In place of calculations or measurements, all entries below give a machine-learned model's estimate of what the named method would yield. Some random noise has been added.

ML-predicted r²SCAN puts the best-site segregation energy for an interstitial copper atom at the boundary between Si(001) and a film of SixGe1−xO2 (x = 0.7) (remark: an idealized interface; a learned potential made the glass) at about -0.70 eV.
ML-predicted HSE predicts the binding energy (neutral defects, isolated defects minus complex) for a pair made of a Zn interstitial and a Ta interstitial (Zn_i–Ta_i) in wurtzite aluminium nitride (No. 186) to be about 0.54 eV.
For the complex binding energy (neutral defects, positive if bound) of P on Ge's site next to interstitial Co in diamond-cubic Ge (Fd-3m), ML-predicted HSE yields 0.5 eV.
This section concerns the C_Si substitutional defect at the buried interface of Hf2La2O7-covered Si(001) (remark: an idealized interface; a learned potential made the glass), whose interface segregation energy (lowest-energy interface site minus semiconductor bulk site) in ML-predicted r²SCAN is about -1.12 eV.
Using ML-predicted r²SCAN, we find that the interface segregation energy (lowest-energy interface site minus semiconductor bulk site) for beryllium substituting for Si at the Si(110) face beneath a layer of ScIr (remark: an idealized interface) is -1.2 eV.
The ML-predicted r2SCAN+rVV10 functional places the relaxed separation energy per unit area for Ba(110) deposited over oxygen impurities at 9.4e14 cm⁻² on MoC(10-10) (remark: this method has passed no lab check, and failed one on pairs that react) at 0.4 J m-2.
In this work, the segregation energy (best interface site versus semiconductor bulk, negative values favour pile-up) for the B_i defect at the plane of contact between In0.9P0.1O1.6 and Si(001) (remark: an idealized interface; a learned potential made the glass) at the ML-predicted r²SCAN level is about -4.6 eV.
